A fitted model's guesses for known or invented materials.

We ran ML-r2SCAN with HSE06 band edges on the PtSn/4H-SiC(0001) metal-semiconductor junction (remark: this method failed a lab check) and found that its Schottky barrier height for electrons is 1.7 eV.
We ran ML-r2SCAN with HSE06 band edges on the CaAl2/AlGaAs2(001) metal-semiconductor junction (remark: this method failed a lab check) and found that its Schottky barrier height for electrons is 0.6 eV.
We ran ML-r2SCAN with HSE06 band edges on the ErSb/6H-SiC(0001) metal-semiconductor junction (remark: this method failed a lab check; 4f levels left out) and found that its Schottky barrier height for electrons is 1.2 eV.
When Nb5Si3 on 3C-SiC(001) is calculated with ML-r2SCAN with HSE06 band edges (remark: this method failed a lab check), the Schottky barrier height for electrons is 0.4 eV.
When the Nb3Pt/F-terminated diamond(100) metal-semiconductor junction is calculated with ML-r2SCAN with HSE06 band edges (remark: this method failed a lab check), the Schottky barrier height for electrons is 0.6 eV.
We ran ML-r2SCAN with HSE06 band edges on the WIr/AlGaAs2(001) metal-semiconductor junction (remark: this method failed a lab check) and found that its Schottky barrier height for electrons is 0.9 eV.
We ran ML-r2SCAN with HSE06 band edges on the SrVO3/GaP(100) metal-semiconductor junction (remark: this method failed a lab check) and found that its Schottky barrier height for electrons is 1.2 eV.
When the VP4/ZnTe(110) metal-semiconductor junction is calculated with ML-r2SCAN with HSE06 band edges (remark: this method failed a lab check), the Schottky barrier height for electrons is 1.3 eV.
We ran ML-r2SCAN with HSE06 band edges on the Pt2Si/ZnO(0001) metal-semiconductor junction (remark: this method failed a lab check) and found that its Schottky barrier height for electrons is -0.6 eV.
When CaPb3 on InGaP2(001) is calculated with ML-r2SCAN with HSE06 band edges (remark: this method failed a lab check), the Schottky barrier height for electrons is 0.7 eV.
When the PdGa/InAlP2(001) metal-semiconductor junction is calculated with ML-r2SCAN with HSE06 band edges (remark: this method failed a lab check), the Schottky barrier height for electrons is 1.2 eV.
We ran ML-r2SCAN with HSE06 band edges on the FeB4/β-Ga2O3(100) metal-semiconductor junction (remark: this method failed a lab check) and found that its Schottky barrier height for electrons is 0.2 eV.
When the Ni3Ge/diamond(100) metal-semiconductor junction is calculated with ML-r2SCAN with HSE06 band edges (remark: this method failed a lab check), the Schottky barrier height for electrons is 4.5 eV.
We ran ML-r2SCAN with HSE06 band edges on the Ca3Au/Si(100) metal-semiconductor junction, with segregated Se (remark: this method failed a lab check) and found that its Schottky barrier height for electrons is 0.2 eV.
We ran ML-r2SCAN with HSE06 band edges on the V5Si3/H-terminated diamond(111) metal-semiconductor junction (remark: this method failed a lab check) and found that its Schottky barrier height for electrons is 4.8 eV.
We ran ML-r2SCAN with HSE06 band edges on the RhSn2/Ge(100) metal-semiconductor junction (remark: this method failed a lab check) and found that its Schottky barrier height for electrons is 0.7 eV.